Formula, Symmetry, System, Functional, Remark, Result
Cu3Au(111)/1L Sb2Te3 contact, -, -, ML-r2SCAN+rVV10, -, unrelaxed separation energy per unit area 1.01 J/m2
Br6CaRbTl, No. 163, bromine vacancy defect (VBr), ML-r2SCAN+rVV10 with HSE06 band edges, further charges may be stable, ε(+/0) − E_v 2.13 eV